Approximate values: calculated results with some random noise added.

For the partition energy (inside In0.5Al0.5P less inside In0.5Ga0.5P) for substitutional Sc on the Al, Ga or In site at the In0.5Al0.5P/In0.5Ga0.5P(001) heterointerface (1.55×10¹⁴ per cm²), the approximate r2SCAN value is 0.1 eV.
Applied to the a-HfSiO4–crystalline TaZr interface, with 2 interfacial O atoms per nm² (remark: a learned potential made the glass; doubtful), approximate r2SCAN with HSE06 band edges gives the hole barrier as about 4.1 eV.
Modelling Ca on Al's site next to S on N's site in wurtzite AlN (P63mc) with approximate HSE06, one finds that the binding energy (positive if they attract) (between neutral defects) is 5.1 eV.
For reference, the approximate HSE06 binding energy (positive if they attract) (Fermi level at mid-gap) for a nearest-neighbor Mg_Zn–Ag_Zn pair in wurtzite ZnO is about 0.1 eV.
Using approximate HSE06, we find that the binding energy (positive if they attract) (between neutral defects) for a nearest-neighbor W_Hf–Ca_Hf pair in baddeleyite-type HfO2 (remark: the host may rearrange around Ca_Hf(0)) is about 4.79 eV.
If approximate r2SCAN with HSE06 band edges is used for TaN on GaSb(110) (remark: this method failed a lab check: a barrier's change between two contacts on one III–V crystal; this method failed a lab check: a barrier's change between two nitrides or other such compounds on Si or Ge), the resulting electron barrier is 0.34 eV.
Estimated unrelaxed work of separation for Ca on amorphous Al2O3 (remark: a learned potential made the glass) (approximate r2SCAN): about 3.05 J/m².
